Estimated by a model fitted to DFT

Formula, Functional, Remark, Separation work [J m-2]
MoN(10-10)/CaSe(100) interface, ML-r²SCAN+rVV10, this method failed a lab check: work of separation, 0.83
TaGe2(10-10)/SiO2(100) (P41212) interface, ML-r²SCAN+rVV10, this method failed a lab check: work of separation, 2.9
SrTl(100)/AlB2-type YSi2(10-10) interface, ML-r²SCAN+rVV10, -, 1.73
P63/mmc PdTe(0001) on Pm-3m TbHg(110), ML-r²SCAN+rVV10, -, 2.4